Machine-learning estimates, not calculations

At the estimated r²SCAN+rVV10 level, Pd₄S(110) (P4̄2₁c) on a BiAlO₃(112̄0) (R3c) substrate (remark: this method failed a lab check: work of separation) shows a work of separation of 1.83 J/m². According to estimated r²SCAN+rVV10, Fm-3m Al(100) on Pnma PtGe(001) has a work of separation of 2.27 J/m².